# Predictions of a model fitted to DFT for materials that may not exist

At the ML-r2SCAN+rVV10 with HSE06 band edges level, orthorhombic GeAsSe(001) with a cubic NiAl(110) overlayer (remark: this method failed a lab check) shows an n-type Schottky barrier of 0.94 eV.
According to ML-r²SCAN, Mn$_{4}$IrAl [Amm2, #38] has a plasma frequency ω$_{p}$ of 2.68 eV.
According to ML-r2SCAN with HSE06 band edges, a vacant S site ($\mathrm{Va_{S}}$) in Sc$_{2}$Hg$_{5}$SeS$_{8}$ [P1, #1] (at the chemical potential limit most favorable to the defect) (remark: further charges may be stable) has a defect formation enthalpy with the Fermi energy at midgap of 0.62 eV.
According to ML-r²SCAN, a neutral vacant Mg site ($\mathrm{Va_{Mg}}$) in MgHfCu$_{4}$ [F-43m, #216] (Mg-rich growth conditions) has a formation energy of 1.83 eV.